Predictions of a model fitted to DFT for real and hypothetical materials (not simulated directly)

Compound  Space group  Case  Theory  Remark  Result
VZn₂  C2/m  -  ML-r2SCAN+rVV10  -  shear modulus μ 59 GPa
CsK₃NaFeTe₄  P2₁  -  ML-hybrid DFT (HSE06)  -  predicted E_g 1.93 eV
Mg₅Mo₇Zr₂N₁₄  C2/m  (101̄) surface  ML-DFT (r2SCAN)  -  workfunction 3.15 eV
CuTa₃Se₆  P6₃/mcm  (0001) surface  ML-DFT (r2SCAN)  -  γ_surf 0.29 J m⁻²
amorphous Ta₀.₆₉Li₀.₁₄Si₀.₀₇S₀.₁  -  -  ML-r2SCAN with HSE06's shift  a learned potential made the glass; this method failed a lab check  predicted Tauc optical gap 2.80 eV
TiO₂(110) (P4₂/mnm) grown on In₂Se₃(101̄0)  -  -  ML-r2SCAN+rVV10  this method failed a lab check  W_sep 0.43 J m⁻²
B9H14Br2N4  P21/m  -  ML-r2SCAN+rVV10  -  m_e* 5.1 m₀
β-Al₁.₂₅In₀.₂₅Ga₀.₅O₃/β-(AlₓGa₁₋ₓ)₂O₃ (x = 0.625) interface on β-Ga₂O₃(001)  -  -  an ML model of a dielectric-dependent hybrid with spin–orbit coupling  this method failed a lab check  hole barrier from the first layer into the second layer -0.01 eV
amorphous Si48Sr47Ca5 oxynitride with 24% N  -  -  ML-r2SCAN+rVV10  a learned potential made the glass  per-atom formation energy -2.74 eV per atom
C₈H₈S₄  P2₁/c  -  ML-DFT (r2SCAN)  -  direction-averaged phonon thermal conductivity of the isotopically pure crystal at 300 K from the Boltzmann transport equation with r2SCAN 2.06 W/m-K
MgZnSi₂O₆ orthopyroxene  -  -  ML-DFT (r2SCAN)  -  m_e* 0.44 m₀
MgAl2GeO6  C2/c  (100) surface, from the bulk band edges  ML-DFT (r2SCAN)  -  ionization potential (IP) 8.28 eV
Zr₃Au₂Ge₃  Cmcm  -  ML-hybrid DFT (HSE06)  -  predicted E_g 0.00 eV
In₀.₃₇₅Ga₀.₆₂₅As₀.₈₁₂₅Sb₀.₁₈₇₅/Al₀.₆₂₅Ga₀.₃₇₅As₀.₅₆₂₅Sb₀.₄₃₇₅ interface on GaSb(001)  -  -  ML-HSE06 with spin–orbit coupling  this method failed a lab check  electron barrier from the first layer into the second layer 0.90 eV
amorphous In₀.₂₉Sb₀.₂₃Te₀.₁₆S₀.₃₂  -  -  ML-r2SCAN+rVV10  a learned potential made the glass  elastic modulus 31.5 GPa
amorphous Al₀.₅₉Mg₀.₄₁O₁.₂₉₅  -  -  ML-r2SCAN+rVV10  a learned potential made the glass  elastic modulus 137 GPa